ML-r2SCAN with hybrid band edges predicts that amorphous Hf0.7Y0.3O1.85 on Ge (remark: a learned potential made the glass; this method failed a lab check) has an electron barrier of 2.73 eV.
ML-r2SCAN+rVV10 with HSE06 band edges gives Pm-3m YAg(110) on P63mc AlN(10-10) (remark: this method failed a lab check) an electron barrier of 2.54 eV.
ML-r2SCAN meta-GGA gives RhAlZn2O5 (space group #194) (temp. 300 K) an isotopically pure lattice thermal conductivity of 42 W/(m K).
ML-r2SCAN meta-GGA predicts that a neutral missing oxygen atom in Nb2Ga2Sr3RaO12 (space group #72) (O-rich regime) has a formation energy of 5.60 eV.
ML-r2SCAN meta-GGA predicts that a (33-1)-oriented Tl3Au5 surface (space group #15) has a work function of 4.12 eV.
ML-r2SCAN+rVV10 gives a-Si0.64B0.31Sn0.05O1.102N0.495 (remark: a learned potential made the glass) a formation energy of -2.14 eV/atom.
ML-HSE06 + SOC gives the Ga0.25Al0.75As/Ga0.625In0.375P interface (substrate: GaAs(001)) (remark: this method failed a lab check) a hole barrier from the first layer into the second of 0.02 eV.
ML-PBE0 predicts that a neutral O vacancy in HMnSiO5 (space group C2/c) (O-rich) has a formation energy of 1.52 eV.